Surrogate-model predictions

GaN, vanadium in an interstitial position complexed with scandium incorporated on the gallium sublattice / ML-estimated hybrid DFT (HSE06) (remark: shallow levels aren't counted) / E(+1/+2) - E_VBM: 2.08 eV
α-quartz SiO2, Sr_Si-F_i complex / surrogate HSE06 (remark: shallow levels aren't counted) / ε(0/-1) referenced to the valence band edge: 2.34 eV